Predictions of a model fitted to DFT for possibly hypothetical materials

We ran ML-DFT (r2SCAN) on a (10-11)-oriented FePt3Sb4 surface (space group P-3m1) and found that its work function is 4.69 eV.

When a (11-20)-oriented Ca6Ir9YZn8 surface (space group R3m) is calculated with ML-DFT (r2SCAN), the work function is 3.47 eV.

When a (0001)-oriented AsCe2S2Se3Zn4 surface (space group P3m1) is calculated with ML-DFT (PBEsol), the work function is 4.42 eV.

When a (331)-oriented LuO2Sn surface (space group Fm-3m) is calculated with ML-DFT (r2SCAN), the work function is 3.82 eV.

When the (001) surface of Nb4Rh2Te13 (space group C2/m) is calculated with ML-DFT (r2SCAN), the work function is 4.93 eV.

When a (01-11)-oriented Be3NiPt2 surface (space group P-3m1) is calculated with ML-DFT (r2SCAN), the work function is 4.75 eV.

We ran ML-r2SCAN+rVV10 on a (0001)-oriented GeLa2Se surface (space group R-3m) and found that its work function is 4.20 eV.

When a (105)-oriented Ag2Zr surface (space group I4/mmm) is calculated with ML-DFT (r2SCAN), the work function is 4.07 eV.